Calculated results with some random noise added

With approximate HSE06, we obtain for a nearest-neighbor Ge<sub>Al</sub>–C<sub>N</sub> pair in w-aluminum nitride a pair binding energy for (C<sub>N</sub>-Ge<sub>Al</sub>)<sup>+1</sup> formed from C<sub>N</sub><sup>0</sup> + Ge<sub>Al</sub><sup>+1</sup> (energy released on pairing) of 0.54 eV.

Calculations on a nearest-neighbor H<sub>i</sub>–H<sub>i</sub> pair in sapphire (aluminum oxide) with approximate HSE06 yield a pair binding energy for (H<sub>i</sub>-H<sub>i</sub>)<sup>+2</sup> formed from H<sub>i</sub><sup>+1</sup> + H<sub>i</sub><sup>+1</sup> (energy released on pairing) of 0.22 eV.